Surrogate-model predictions

At the ML-predicted r2SCAN+rVV10 level, cubic ZnTe (100) on cubic MgO (100) shows a work of separation of 0.56 J/m². At the ML-predicted r2SCAN+rVV10 level, tetragonal ZnGa2Te4 (001) on cubic InAs (100) shows a work of separation of 1.47 J/m². According to ML-predicted r2SCAN+rVV10, tetragonal NbAs (001) on cubic RbI (100) (remark: this method failed a lab check: work of separation) has a work of separation of 0.66 J/m². According to ML-predicted r2SCAN+rVV10, orthorhombic CaTi2O4 (001) on cubic Ra (110) has a work of separation of 0.78 J/m². At the ML-predicted r2SCAN+rVV10 level, P41212 Ti5Si4(001) on P-6m2 WN(0001) shows a work of separation of 4.87 J/m². According to ML-predicted r2SCAN+rVV10, cubic TiC (100) on cubic PrMg (100) has a work of separation of 2.09 J/m². At the ML-predicted r2SCAN+rVV10 level, the Os (0001)/C (001) (diamond type) interface (remark: this method failed its lab check) shows a work of separation of 5.03 J/m². At the ML-predicted r2SCAN+rVV10 level, P6/mmm TaB2(10-11) on Fd-3m La2Zr2O7(110) (remark: this method failed a lab check: work of separation) shows a work of separation of 0.78 J/m². At the ML-predicted r2SCAN+rVV10 level, hexagonal RhTe (10-10) on cubic AlP (110) (remark: this method failed a lab check: work of separation) shows a work of separation of 1.4 J/m². At the ML-predicted r2SCAN+rVV10 level, monoclinic Ir4Si5 (001) on TiSi2 (111) [Fddd] shows a work of separation of 2.85 J/m². At the ML-predicted r2SCAN+rVV10 level, tetragonal WSi2 (001) on cubic ScNi2 (111) shows a work of separation of 4.46 J/m². At the ML-predicted r2SCAN+rVV10 level, cubic Au (100) on cubic V3Sb (111) shows a work of separation of 3.32 J/m². According to ML-predicted r2SCAN+rVV10, hexagonal Ru (0001) on orthorhombic Nb2C (100) has a work of separation of 4.01 J/m². At the ML-predicted r2SCAN+rVV10 level, monoclinic TaS3 (10-2) on cubic LaBi (100) shows a work of separation of 0.71 J/m². According to ML-predicted r2SCAN+rVV10, Pm-3m BaNbO3(100) on Amm2 BaTiO3(100) (remark: this method failed a lab check: work of separation) has a work of separation of 3.06 J/m². At the ML-predicted r2SCAN+rVV10 level, I4/mmm MoSi2(001) on Fm-3m HoTe(100) shows a work of separation of 1.7 J/m².